Pb (100)–1L-arsenene interface by ML-r²SCAN+rVV10 with HSE06 band edges (remark: this method failed a lab check) => Ec − EF at the interface 0.62 eV
monolayer α-In2Se3 (octahedral In down) on TiTe2 by ML-r²SCAN+rVV10 with HSE06 band edges (remark: this method failed a lab check) => Ec − EF at the interface -0.12 eV
NiAl (110)–1L-α-In₂Se₃ (octahedral In down) interface by ML-r²SCAN+rVV10 with HSE06 band edges (remark: this method failed a lab check) => Ec − EF at the interface -0.15 eV
monolayer Bi2Te3 on ZrSiTe by ML-r²SCAN+rVV10 with HSE06 band edges (remark: this method failed a lab check) => Ec − EF at the interface -0.11 eV
Ti₃C₂Cl₂–1L-BiOCl interface by ML-r²SCAN+rVV10 with HSE06 band edges (remark: this method failed a lab check) => Ec − EF at the interface -0.02 eV
Ru (0001)–1L-MoS₂ interface by ML-r²SCAN+rVV10 with HSE06 band edges (remark: this method failed a lab check) => Ec − EF at the interface 0.74 eV
VS₂–1L-ZrSe₃ interface by ML-r²SCAN+rVV10 with HSE06 band edges (remark: this method failed a lab check) => Ec − EF at the interface 0.90 eV
monolayer BiOCl on RuO2(110) by ML-r²SCAN+rVV10 with HSE06 band edges (remark: this method failed a lab check) => Ec − EF at the interface 0.52 eV